The numbers that follow are not calculations or measurements: all are machine-learned estimates of what the specified method would give. Some random noise has been added.

If estimated r2SCAN is used for a film of Cu(111) on ilmenite-type ZnTiO3(0001) with 0.38 ML of H at the interface (remark: not checked against measurements), the resulting relaxed film-substrate work of separation is about 0.4 J/m2.
Within estimated r2SCAN, the relaxed work of separation for the interface between Nb(110) and A-type sesquioxide-type La2O3(0001) containing Mn at an areal density of 3.2 nm^-2 (remark: not checked against measurements) comes to about 1.7 J/m².
Entry for the Au(001)/IrSi(011) (MnP structure) interface with 0.57 ML of N (remark: this method has passed no lab check, and failed one on pairs that react): estimated r2SCAN+rVV10 relaxed work of separation (impurity left on the energetically preferred surface) = 1.64 J/m².
Turning to the W(110)/Co-ended CoSi(111) (FeSi structure) boundary decorated with 14.1 atoms of Cl per square nanometre (remark: this method has passed no lab check, and failed one on pairs that react), the estimated r2SCAN+rVV10 relaxed adhesion energy (work per area to split the interface, minimized over which surface keeps the impurity) amounts to about 1.3 J/m2.
According to estimated r2SCAN+rVV10, the relaxed work of adhesion for Au(111) bonded to HfO2(-111) (baddeleyite structure) with O at a dose of 1.1e15 cm^-2 in between (remark: this method failed a lab check: a work of adhesion's change between two substrates) equals about 1.3 J/m2.
Turning to NiAl(110)/FeB-type TiB(101) with F impurities at 1.3e15 cm⁻² between film and substrate (remark: this method has passed no lab check, and failed one on pairs that react), the estimated r2SCAN+rVV10 interfacial work of separation amounts to 0.3 J/m².
In the case of a film of CoAl(110) on MoB2(01-12) (rhombohedral MoB2 structure) with O at a dose of 9.3e14 cm^-2 at the interface (remark: not checked against measurements), the interfacial work of separation from estimated r2SCAN is 1.2 J/m².
Using estimated r2SCAN+rVV10, we find that the relaxed work of adhesion for the Pb(001)/Ti2N(111) (anti-rutile structure) boundary decorated with 6.2 atoms of F per square nanometre (remark: this method has passed no lab check, and failed one on pairs that react) is 0.3 J/m2.
[estimated r2SCAN] The work of separation after relaxation for a layer of In(101) on a substrate of corundum-type Al2O3(0001) with 8.9 atoms of S per square nanometre sandwiched between them (remark: not checked against measurements) is 0.8 J/m2.
Estimated r2SCAN+rVV10 | an interface holding N at a dose of 4.0e14 cm^-2 between Ni(001) and SrO-ended cubic perovskite-type SrTiO3(001) (remark: this method failed a lab check: a work of adhesion's change between two substrates) | relaxed work of separation (cost per unit area of detaching the film, with the impurity on the more favourable face) | 1.0 J/m²
Entry for the Cu(001)-on-ZnO(10-10) (wurtzite structure) interface carrying O at an areal density of 5.0 nm^-2 (remark: not checked against measurements): estimated r2SCAN work of separation (relaxed, with the impurity staying on whichever surface gives the lower energy) = about 1.1 J/m2.
The estimated r2SCAN data give the relaxed separation work (lower of the values for leaving the impurity on the film or on the substrate) for the Cr(110)/Fe2P-type Pd2Si(11-21) junction incorporating a sheet density of 2.8e14 Cr atoms per cm² (remark: not checked against measurements) as about 3.5 J/m2.
Q: What is the estimated r2SCAN relaxed interfacial work of separation for the interface between Bi(0001) and ZrO2(001) (baddeleyite structure) containing 7.5e14 atoms/cm² of Al (remark: not checked against measurements)? A: 0.69 J/m².
For a film of Ag(001) on RuB2(110) (ruthenium diboride structure) with 7.6 atoms/nm² of N at the interface (remark: this method has passed no lab check, and failed one on pairs that react), we find the estimated r2SCAN+rVV10 relaxed work of separation (cost per unit area of detaching the film, with the impurity on the more favourable face) to be 1.99 J/m2.
What does estimated r2SCAN+rVV10 give for the interfacial work of separation of the Na(110)/tetragonal zirconia-type ZrO2(101) boundary decorated with H at 5.3 atoms per nm² (remark: this method failed a lab check: a work of adhesion's change between two substrates)? about 1.2 J/m².
